RuSe₂ [Pa3̄, cubic], (100) surface, from the bulk band edges by ML-hybrid DFT (HSE06) → ionization energy 5.84 eV
CuGaS₂ [Pmn2₁, orthorhombic] by ML-DFT (r2SCAN) → bulk modulus 80 GPa
Fe₂LaRh [P4̄, tetragonal], (100) surface by ML-DFT (r2SCAN) → work function 3.02 eV
Bi₂Os₂O₇ pyrochlore, (100) surface by ML-DFT (r2SCAN) → work function 4.34 eV
Ca₂Ir₂GeSi [P4mm, tetragonal] by ML-hybrid DFT (HSE06) → estimated band gap 0.00 eV
GaAl₂CrS₆ [C2/c, monoclinic], at T = 300 K by ML-DFT (r2SCAN) → isotopically pure lattice thermal conductivity 3.4 W/(m K)
BaCuPuS₃ [Cmcm, orthorhombic], S monovacancy by ML-r2SCAN with HSE06 band edges (remark: further charges may be stable) → transition level above valence band (0/-1) 1.46 eV
a-Hf₃₄Ge₃₂S₂₂Sb₁₂ by ML-r2SCAN with HSE06's shift (remark: a learned potential made the glass; this method failed a lab check) → estimated Tauc gap 1.71 eV
Mn₅O₉F [P1, triclinic] by ML-r2SCAN+U → estimated band gap 0.63 eV
Zn₃Y₂Te₆ [R3, rhombohedral] by ML-HSEsol → estimated band gap 1.91 eV
LiYMg₂S₄ [P2/m, monoclinic] by ML-DFT (r2SCAN) → shear modulus 43.0 GPa
Fe₃Si on a Si (110) substrate, with As segregation by ML-r2SCAN with HSE06 band edges (remark: this method failed a lab check) → electron barrier 0.30 eV
FrRu(SO₄)₂ [C2/m, monoclinic], (001) surface by ML-r2SCAN+rVV10 → surface energy 0.30 J/m2
Ta₃IrSe₈ (2L) by ML-r2SCAN+rVV10 (remark: this method failed a lab check) → work of separation 0.342 J/m²
K2Y2TiS6 [C2/m] by ML-DFT (r2SCAN) → mean electron effective mass 2.11 m_e
GeSeO [I2₁2₁2₁, orthorhombic], temperature: 300 by ML-r2SCAN+rVV10 → mean lattice thermal conductivity with one isotope of each element at 300 K by the Boltzmann equation in r2SCAN 4.4 W/(m K)
Ag2WF8 [P-1], (111) surface by ML-DFT (r2SCAN) → ionization energy 7.50 eV
Pa₆Ta₂Fe₁₀Co₃ [P6₃/mmc, hexagonal] by ML-DFT (r2SCAN) → plasma frequency 1.91 eV
Ta₂RhIrSn₂ [Pm, monoclinic], (001) surface, from the bulk band edges by ML-hybrid DFT (HSE06) → ionization energy 4.85 eV
cubic GaAs (111)A/orthorhombic SiSe₂ (100) interface by ML-r2SCAN+rVV10 (remark: this method failed a lab check) → work of separation 0.28 J/m²
TiGeF₆ [P2₁3, cubic] by ML-hybrid DFT (HSE06) → estimated band gap 5.17 eV
Y₃ONSe₂ [C2/m, monoclinic] by ML-DFT (r2SCAN) → static dielectric constant 15.0
ZnTe/MgSeTe (75% Te) heterojunction, pseudomorphic on InAs(110) by ML-HSE06+SOC (remark: this method failed a lab check) → hole barrier from the first layer into the second 0.71 eV
Sr2TiO4 [P21/c], interstitial Ti by ML-r2SCAN with HSE06 band edges (remark: further charges may be stable) → transition level above valence band (0/-1) 5.07 eV
a-Si₀.₈₅Y₀.₁₅O₀.₉₆N₀.₆₄ by ML-DFT (r2SCAN) (remark: a learned potential made the glass) → formation energy -2.21 eV/atom
TiCoGe2 [Pmmn] by ML-DFT (r2SCAN) → formation energy -0.35 eV/atom
BTaO₄ [Imma, orthorhombic] by ML-hybrid DFT (HSE06) → estimated band gap 4.37 eV
La₄Y₂O₉ [C2/m, monoclinic] by ML-DFT (r2SCAN) → static dielectric constant 19.5
a-S₄₆Si₃₇Te₁₇ by ML-DFT (r2SCAN) (remark: a learned potential made the glass) → static dielectric constant 5.96
Tb₅Pd₂Bi [I4/mcm, tetragonal] by ML-DFT (r2SCAN) (remark: 4f levels left out) → estimated band gap 0.00 eV
MgCdTe2 [R3m], Al on Mg's site by ML-hybrid DFT (HSE06) (remark: further charges may be stable) → transition level above valence band (+1/0) 2.21 eV
amorphous Li79Al21 oxynitride with 41% N by ML-r2SCAN+rVV10 (remark: a learned potential made the glass) → Young's modulus 95 GPa